Predictions of a model fitted to DFT for materials that may not exist

According to ML-DFT-r2SCAN, monoclinic Hf$_3$Pd$_2$Se$_6$O$_{24}$ in C2/c has a hole mass of 24.2 m0.